A fitted model's guesses:

ML-r²SCAN with HSE06 band edges gives Ni3Sn4 on GaSb(001) (remark: this method failed a lab check) an electron barrier height of 0.40 eV.